Within ML-r²SCAN+SOC, CeTl<sub>3</sub>(SeO<sub>4</sub>)<sub>2</sub> in No. 164 is found to have a spin splitting ΔE<sub>VB</sub> of 0.00 meV.
Within ML-r²SCAN+SOC, BaYb<sub>2</sub>O<sub>4</sub> in No. 62 is found to have a spin splitting ΔE<sub>VB</sub> of 0.01 meV.
Within ML-r²SCAN+SOC, SrLi<sub>2</sub>TeSe in No. 156 is found to have a spin splitting ΔE<sub>VB</sub> of 0.00 meV.
Within ML-r²SCAN+SOC, C<sub>19</sub>H<sub>10</sub>O<sub>3</sub> in No. 2 is found to have a spin splitting ΔE<sub>VB</sub> of 0.00 meV.
Cs<sub>3</sub>AsI<sub>6</sub> in No. 84 was studied in ML-r²SCAN+SOC, where its spin splitting ΔE<sub>VB</sub> equals 0.00 meV.
NbSb<sub>3</sub>(PO<sub>4</sub>)<sub>6</sub> in No. 146 was studied in ML-r²SCAN+SOC, where its spin splitting ΔE<sub>VB</sub> equals 0.06 meV.
K<sub>15</sub>AsSeBr<sub>12</sub>Cl<sub>4</sub> in No. 156 was studied in ML-r²SCAN+SOC, where its spin splitting ΔE<sub>VB</sub> equals 0.38 meV.
Within ML-r²SCAN+SOC, TlUO<sub>3</sub>Br in No. 11 is found to have a spin splitting ΔE<sub>VB</sub> of 0.00 meV.
Rb2HgCdCl6 in R3c was studied in ML-r²SCAN+SOC, where its spin splitting ΔE<sub>VB</sub> equals 0.01 meV.
Within ML-r²SCAN+SOC, Cs<sub>3</sub>InS<sub>3</sub> in No. 12 is found to have a spin splitting ΔE<sub>VB</sub> of 0.00 meV.
Within ML-r²SCAN+SOC, Na2Cu(CO3)2 in R-3 is found to have a spin splitting ΔE<sub>VB</sub> of 0.00 meV.
Within ML-r²SCAN+SOC, Tl2PbZrSe4 in C2/c is found to have a spin splitting ΔE<sub>VB</sub> of 0.00 meV.